{"formula": "In0.25Al0.75As0.625Sb0.375/indium phosphide heterojunction (substrate: GaSb(001))", "xc": "ML-HSE06 with spin–orbit coupling", "remark": "this method failed a lab check", "electron barrier from the first layer into the second [eV]": -0.62}
{"formula": "InGaAs (56.25% In)/InGaP (37.5% In) heterojunction (substrate: InP(110))", "xc": "ML-HSE06 with spin–orbit coupling", "remark": "this method failed a lab check", "electron barrier from the first layer into the second [eV]": 0.29}
{"formula": "Al0.875Ga0.125P0.6875Sb0.3125/Al0.5Ga0.5As0.0625P0.9375 heterojunction (substrate: AlAs0.4375P0.5625(001))", "xc": "ML-HSE06 with spin–orbit coupling", "remark": "this method failed a lab check", "electron barrier from the first layer into the second [eV]": 0.08}
{"formula": "InAlN (25% In)/MgZnO (6.25% Mg) heterojunction (substrate: In0.125Ga0.875N(0001))", "xc": "ML-HSE06 with spin–orbit coupling", "remark": "this method failed a lab check", "electron barrier from the first layer into the second [eV]": -0.42}
{"formula": "cadmium selenide/HgMgTe (68.75% Hg) heterojunction (substrate: Zn0.0625Mg0.9375Te(001))", "xc": "ML-HSE06 with spin–orbit coupling", "remark": "this method failed a lab check", "electron barrier from the first layer into the second [eV]": 0.07}
{"formula": "Al0.875Ga0.125As0.5Sb0.5/InGaP (62.5% In) heterojunction (substrate: InP(001))", "xc": "ML-HSE06 with spin–orbit coupling", "remark": "this method failed a lab check", "electron barrier from the first layer into the second [eV]": -0.53}
{"formula": "In0.125Al0.375Ga0.5N/AlGaN (31.25% Al) heterojunction (substrate: ZnO(10−10))", "xc": "ML-HSE06 with spin–orbit coupling", "remark": "this method failed a lab check", "electron barrier from the first layer into the second [eV]": 0.23}
{"formula": "In0.3125Al0.6875As0.375P0.625/GaAsSb (6.25% Sb) heterojunction (substrate: Al0.0625Ga0.9375P(001))", "xc": "ML-HSE06 with spin–orbit coupling", "remark": "this method failed a lab check", "electron barrier from the first layer into the second [eV]": 0.31}
{"formula": "Zn0.0625Cd0.75Mg0.1875S/aluminum arsenide heterojunction (substrate: GaAs(001))", "xc": "ML-HSE06 with spin–orbit coupling", "remark": "this method failed a lab check", "electron barrier from the first layer into the second [eV]": 0.70}
{"formula": "In0.1875Ga0.8125As0.25Sb0.75/Al0.0625Ga0.9375As0.0625Sb0.9375 heterojunction (substrate: GaSb(001))", "xc": "ML-HSE06 with spin–orbit coupling", "remark": "this method failed a lab check", "electron barrier from the first layer into the second [eV]": 0.29}
{"formula": "InGaP (81.25% In)/InAlP (87.5% In) heterojunction (substrate: GaAs(001))", "xc": "ML-HSE06 with spin–orbit coupling", "remark": "this method failed a lab check", "electron barrier from the first layer into the second [eV]": 0.12}
{"formula": "Hg0.375Cd0.625S/GaP0.8125Sb0.1875 on InP(001)", "xc": "ML-HSE06 with spin–orbit coupling", "remark": "this method failed a lab check", "electron barrier from the first layer into the second [eV]": 0.77}
{"formula": "ZnCdSe (43.75% Zn)/AlAsSb (43.75% Sb) heterojunction (substrate: GaAs(110))", "xc": "ML-HSE06 with spin–orbit coupling", "remark": "this method failed a lab check", "electron barrier from the first layer into the second [eV]": 0.38}
{"formula": "AlGaN (18.75% Al)/In0.0625Al0.5Ga0.4375N heterojunction (substrate: GaN(0001))", "xc": "ML-HSE06 with spin–orbit coupling", "remark": "this method failed a lab check", "electron barrier from the first layer into the second [eV]": 0.16}
{"formula": "GaPSb (81.25% Sb)/HgMgS (25% Hg) heterojunction (substrate: GaSb(110))", "xc": "ML-HSE06 with spin–orbit coupling", "remark": "this method failed a lab check", "electron barrier from the first layer into the second [eV]": -0.24}
{"formula": "HgMgSe (31.25% Hg)/indium phosphide heterojunction (substrate: AlAs0.75P0.25(001))", "xc": "ML-HSE06 with spin–orbit coupling", "remark": "this method failed a lab check", "electron barrier from the first layer into the second [eV]": 0.18}
{"formula": "GaAsSb (93.75% Sb)/In0.0625Al0.9375As0.6875P0.3125 heterojunction (substrate: GaAs(001))", "xc": "ML-HSE06 with spin–orbit coupling", "remark": "this method failed a lab check", "electron barrier from the first layer into the second [eV]": -0.15}
{"formula": "In0.25Ga0.75As/In0.4375Ga0.5625Sb on In0.875Al0.125As(001)", "xc": "ML-HSE06 with spin–orbit coupling", "remark": "this method failed a lab check", "electron barrier from the first layer into the second [eV]": 0.71}
{"formula": "Hg0.125Mg0.875S0.0625Te0.9375/Zn0.375Cd0.625Te on CdTe(001)", "xc": "ML-HSE06 with spin–orbit coupling", "remark": "this method failed a lab check", "electron barrier from the first layer into the second [eV]": -0.38}
{"formula": "germanium/cadmium sulfide heterojunction (substrate: InP(110))", "xc": "ML-HSE06 with spin–orbit coupling", "remark": "this method failed a lab check", "electron barrier from the first layer into the second [eV]": 0.05}
{"formula": "InAlAs (50% In)/InAlP (56.25% In) heterojunction (substrate: InP(001))", "xc": "ML-HSE06 with spin–orbit coupling", "remark": "this method failed a lab check", "electron barrier from the first layer into the second [eV]": 0.16}
{"formula": "In0.4375Al0.1875Ga0.375P/InAlAs (56.25% In) heterojunction (substrate: Al0.8125Ga0.1875As(110))", "xc": "ML-HSE06 with spin–orbit coupling", "remark": "this method failed a lab check", "electron barrier from the first layer into the second [eV]": -0.32}
{"formula": "Si0.21875Ge0.78125/Si0.90625Sn0.09375 on Ge(110)", "xc": "ML-HSE06 with spin–orbit coupling", "remark": "this method failed a lab check", "electron barrier from the first layer into the second [eV]": -0.34}
{"formula": "In0.0625Al0.5Ga0.4375As/cadmium telluride heterojunction (substrate: In0.1875Ga0.8125As(110))", "xc": "ML-HSE06 with spin–orbit coupling", "remark": "this method failed a lab check", "electron barrier from the first layer into the second [eV]": -0.45}